Machine-learning estimates, not calculations

ML-estimated HSE06 run on monoclinic HfO2 (P21/c), As on O's site next to Sn on Hf's site (remark: shallow levels aren't counted) finished: ε(+7/+5) − Ev = 0.69 eV